Rough figures, taken from calculations and perturbed at random.

With exchange and correlation described by approximate r²SCAN+rVV10, the ideal work of separation for Im-3m Fe(110) on I41/a SrMoO4(112) (remark: this method failed a lab check: work of separation) is about 1.2 J/m².
For a bilayer with MoSe2 on top of GeBi2Te4, the ΔEc (top layer relative to the bottom layer) at the approximate r²SCAN+rVV10 with HSE06 band edges level of theory is about 1.47 eV.
[approximate hybrid DFT (HSE06)] The binding energy (isolated defects minus complex) for neutral pair from neutral constituents for a Ta–N defect pair (TaZr–NO) in monoclinic ZrO2 (P2_1/c) is about 3.57 eV.
The predicted ΔEc (second layer relative to the first layer) for the CdMgSe (Cd fraction 0.125)/InAs0.5P0.25Sb0.25 interface, strained to InAs (110) (remark: this method failed a lab check: barrier for electrons), using approximate HSE06 + SOC, is about -0.98 eV.
Using approximate r²SCAN+rVV10, we find that the ideal work of separation for Mo2C(111) (Pbcn) with a NiSi(011) (Pnma) overlayer is about 3.88 J/m².
This section concerns selenium occupying the germanium site at the interface of GaAs grown on (110)-oriented germanium (sheet concentration of 1.46×10¹⁴ atoms/cm²), whose E_seg (from bulk Ge) in approximate hybrid DFT (HSE06) is -0.4 eV.
For In replacing Ge or Si at the interface between Ge and the Si(110) substrate (sheet concentration of 0.8×10¹⁴ atoms/cm²), approximate DFT (r2SCAN) gives the E_seg (from bulk Ge) as about 0.00 eV.
For the average segregation energy per defect of the Cu Σ11(113) grain boundary with C at interstitial site 1, C substituted at the loose site and P substituted at the tight site in a 3-fold supercell, approximate DFT (r2SCAN) yields -0.8 eV.
When the Si0.75Ge0.25/Si(110) heterojunction with C on an interfacial Ge or Si site (sheet concentration of 1.19×10¹⁴ atoms/cm²) (remark: the alloy is an ordered stand-in) is treated with approximate DFT (r2SCAN), the dopant energy difference (Si0.75Ge0.25 interior minus Si interior) is -0.06 eV.
[approximate r²SCAN+rVV10 with HSE06 band edges] The ΔEv (film relative to the substrate) for the ZnS(0001)A (P6_3mc) [4H polytype]/CaF2(111) (Fm-3m) heterointerface is 4.2 eV.
Here the metastable charge-state transition level (3+/2+) referenced to the VBM for a Si–S defect pair (SiGa–SO) in monoclinic Ga2O3 is given by approximate hybrid DFT (HSE06) as about 1.5 eV.
With exchange and correlation described by approximate r²SCAN+rVV10 with HSE06 band edges, the ΔEv (film relative to the substrate) for the CdSe(11-20) (P6_3mc)/Ca2ZnN2(001) (I4/mmm) heterointerface is about -1.16 eV.
Next is Sn_Ge or Sn_Si at the Ge/Si0.25Ge0.75(001) heterointerface (sheet concentration of 1.59×10¹⁴ atoms/cm²) (remark: the alloy is an ordered stand-in), where approximate hybrid DFT (HSE06) puts the E_seg (relative to bulk Si0.25Ge0.75) at -0.04 eV.
With approximate r²SCAN+rVV10, the ideal work of separation for a Cd(0001)/Nb2C(01−12) (anti-CdI2 structure) stack is 2.57 J/m².
For a system consisting of a vacancy–F defect pair (VAl–FO) in theta-Al2O3 (remark: v_Al(+2) can rearrange into a lower defect; the host may rearrange around v_Al(+2)), the approximate hybrid DFT (HSE06) binding energy (isolated defects minus complex) for Fermi level at the valence band maximum is about -0.23 eV.
The approximate hybrid DFT (HSE06) binding energy (isolated defects minus complex) for neutral pair from neutral constituents for Zr on Hf's site next to a vacancy of Hf in HfO2 (Pca21) (remark: Zr_Hf–v_Hf(0) has rearranged away from the named sites; the host may rearrange around Zr_Hf–v_Hf(0); Zr_Hf–v_Hf can rearrange into a lower defect; v_Hf(0) can rearrange into a lower defect; the host may rearrange around v_Hf(0); v_Hf can rearrange into a lower defect) is -0.2 eV.
Modelling the Al(Sr) alloy at 500 K with approximate DFT (r2SCAN), one finds that the grain boundary segregation energy for the lowest-energy site is about -2.51 eV.
Approximate hybrid DFT (HSE06) puts the binding energy (isolated defects minus complex) for neutral pair from neutral constituents for a P–Al defect pair (PSi–AlSi) in zircon-type ZrSiO4 at about 5.71 eV.
